Surrogate-model predictions

Calculations on interstitial F next to interstitial vanadium (V, which isn't a vacancy) in wurtzite GaN in P63mc with ML-estimated HSE06 (remark: shallow levels aren't counted) yield an E(+2/+1) - E<sub>VBM</sub> of 1.69 eV.
With ML-HSE06, we obtain for a defect pair of Mg on a lattice site and Pd on a lattice site in diamond (C) (remark: shallow levels aren't counted) an E(+2/+1) - E<sub>VBM</sub> of 0.32 eV.
Calculations on Ga on Si's site next to interstitial Mn in zinc-blende SiGe in F-43m (an ordered alloy) with surrogate HSE06 (remark: shallow levels aren't counted) yield an E(+1/0) - E<sub>VBM</sub> of 0.57 eV.
With surrogate HSE06, we obtain for a defect pair of a Co interstitial and a H interstitial in alpha-Al<sub>2</sub>O<sub>3</sub> in R-3c, rhombohedral (remark: shallow levels aren't counted) an E(−1/−2) - E<sub>VBM</sub> of 7.66 eV.